Estimates from a network trained on simulations for materials that may not exist.

Task: estimate the ML-r2SCAN result for Al2SeO2 (Cc).
Answer: optical dielectric constant calculated with r2SCAN 3.7

Q: What does ML-r2SCAN give for V and O on each other's sites in Zn3V2O8 (R-3m) (charge: 0)?
A: The ΔE for site exchange of a nearby atom pair is 8.8 eV.

Task: estimate the ML-r2SCAN result for the (11-20) surface plane of Mn3Ni2Zr (P-3m1).
Answer: work function 4.1 eV

Task: estimate the ML-HSE06 + spin-orbit coupling result for the Si0.34375Ge0.65625–In0.0625Al0.9375As0.625Sb0.375 heterointerface, (001) orientation, at the in-plane lattice constant of InP (remark: this method failed a lab check).
Answer: VBM of Si0.34375Ge0.65625 relative to In0.0625Al0.9375As0.625Sb0.375 0.6 eV